Machine-learning estimates (not calculations)

Compound  Space group  Case  Functional  Formation energy [eV]
Li3Sn2S2  R-3m  neutral S vacancy, S-rich  ML-DFT-r2SCAN  3.65
Ag2In2SeS3  C2, #5  V_{Ag}^0 defect, in the silver-rich limit  ML-r2SCAN+rVV10  0.90
AlZnInSnO6  Imma, #74  V_{O}^0 defect, in the oxygen-rich limit  ML-DFT-r2SCAN  4.35
SrCrO4  Pnma, #62  V_{Cr}^0 defect, in the chromium-rich limit  ML-DFT-r2SCAN  10.65